Crystal; Symmetry; Method; Electronic contribution to the dielectric constant
SiRuTe; Pmn2₁, #31; ML-r2SCAN; 18.9